Machine-learning estimates, not calculations

α-quartz SiO2, Zn substituting for Si beside an Y atom occupying a Si site
functional: ML-predicted HSE06
E_B (neutral): 2.06 eV

silicon, nearest-neighbor pair of Sb on the Si site and Pd replacing a Si atom
functional: ML-HSE06
binding energy for E_F pinned at the valence band's top: -0.18 eV

m-ZrO2, complex of C on the O site and Sb in place of one Zr atom
functional: ML-estimated HSE06
complex binding energy with E_F at the conduction band's bottom: -0.2 eV

Hf0.5Zr0.5O2 in hafnia's polar orthorhombic form, with Hf and Zr in alternate (001) planes, In at a Zr site beside In in place of one Hf atom
functional: surrogate HSE06
complex binding energy, In_Hf(-1) + In_Zr(-1) → In_Hf–In_Zr(-2): -0.08 eV

4H-SiC, Y on C's site next to interstitial Be
functional: estimated HSE06
binding energy (positive if they attract) (Y_C(-1) + Be_i(+2) → Y_C–Be_i(+1)): 2.47 eV

bixbyite In2O3 (Ia-3), Re on In's site next to interstitial N
functional: ML-HSE06
stabilization energy of the pair in Re_In(+2) + N_i(+1) → Re_In–N_i(+3): 1.37 eV

wurtzite GaN (P63mc), complex of Sc in place of one Ga atom and Y replacing a Ga atom
functional: ML-predicted HSE06
binding energy of the 0 complex: 0 eV

monoclinic HfO2 (P21/c), O vacancy next to Ag occupying one Hf site
functional: surrogate HSE06
neutral-state association energy: 7.17 eV